Surrogate-model predictions

I4/mmm Pa(101) on I4/mcm Nb5Ge3(101); ML-predicted r2SCAN+rVV10; interfacial work of separation: 3.71 J/m²
Nb4N5(001) [I4/m]/Ag2SiS3(001) [P21/c] interface; ML-predicted r2SCAN+rVV10 (remark: this method failed a lab check: work of separation); interfacial work of separation: 0.91 J/m²
R-3c Cr2O3(01-12) on Fm-3m MgS(100); ML-predicted r2SCAN+rVV10; interfacial work of separation: 1.77 J/m²
P6/mmm ThNi2(10-11) on I4/mmm ZrAl3(001); ML-predicted r2SCAN+rVV10; interfacial work of separation: 3.34 J/m²
Pd(111) on GeO2(0001) (quartz structure); ML-predicted r2SCAN+rVV10 (remark: this method failed a lab check: a work of adhesion's change between two substrates); interfacial work of separation: 0.59 J/m²
Ti2N(110) [P42/mnm]/AgYTe2(100) [P-421m] interface; ML-predicted r2SCAN+rVV10 (remark: this method failed a lab check: work of separation); interfacial work of separation: 2.03 J/m²
Fm-3m Au(111) on Pnma ThS2(001); ML-predicted r2SCAN+rVV10 (remark: this method failed a lab check: work of separation); interfacial work of separation: 1.02 J/m²
ScPt(110) [Pm-3m]/Sc2Si2O7(010) [C2/m] interface; ML-predicted r2SCAN+rVV10 (remark: this method failed a lab check: work of separation); interfacial work of separation: 1.56 J/m²
As(0001) [R-3m]/RuSb2(110) [Pnnm] interface; ML-predicted r2SCAN+rVV10 (remark: this method failed a lab check: work of separation); interfacial work of separation: 0.44 J/m²
Cu(111) [Fm-3m]/NdPt2(111) [Fd-3m] interface; ML-predicted r2SCAN+rVV10; interfacial work of separation: 2.91 J/m²
Fm-3m Ir(100) on P-3m1 SiTe2(0001); ML-predicted r2SCAN+rVV10; interfacial work of separation: 2.8 J/m²
I-4 Ni3P(100) on Pm-3m NbO(100); ML-predicted r2SCAN+rVV10; interfacial work of separation: 4.17 J/m²
CuAu(101) [P4/mmm]/WSi2(001) [I4/mmm] interface; ML-predicted r2SCAN+rVV10; interfacial work of separation: 2.88 J/m²
NbP(001) [I41md]/VIr3(100) [Pm-3m] interface; ML-predicted r2SCAN+rVV10; interfacial work of separation: 5.17 J/m²
I4/mmm TiGa3(001) on P-3m1 Er2O2Se(01-11); ML-predicted r2SCAN+rVV10 (remark: this method failed a lab check: work of separation); interfacial work of separation: 1.33 J/m²
CrB4(100) [Pnnm]/NbRh3(110) [Pm-3m] interface; ML-predicted r2SCAN+rVV10; interfacial work of separation: 5.44 J/m²
Fm-3m Pb(100) on R-3m Ti8C5(01-12); ML-predicted r2SCAN+rVV10; interfacial work of separation: 1.77 J/m²
TmTl(100) [Pm-3m]/Ti6Ge5(010) [Ibam] interface; ML-predicted r2SCAN+rVV10; interfacial work of separation: 2.8 J/m²
HfTe2(0001) [P-3m1]/CrGeTe3(0001) [R-3] interface; ML-predicted r2SCAN+rVV10 (remark: this method failed a lab check: work of separation); interfacial work of separation: 0.34 J/m²
Pm-3m ScRh3(111) on Im-3m Ta(111); ML-predicted r2SCAN+rVV10; interfacial work of separation: 4.93 J/m²
Fm-3m DyH2(110) on P-62m Pt2Ge(10-10); ML-predicted r2SCAN+rVV10; interfacial work of separation: 2.6 J/m²
Pnma Ru4Si3(001) on Cmc21 Bi2GeO5(110); ML-predicted r2SCAN+rVV10 (remark: this method failed a lab check: work of separation); interfacial work of separation: 1.84 J/m²
NbP(001) [I41md]/TiNiSn(110) [F-43m] interface; ML-predicted r2SCAN+rVV10 (remark: this method failed a lab check: work of separation); interfacial work of separation: 3.81 J/m²
Mn2Au(001) [I4/mmm]/TaGe2(10-10) [P6222] interface; ML-predicted r2SCAN+rVV10; interfacial work of separation: 3.23 J/m²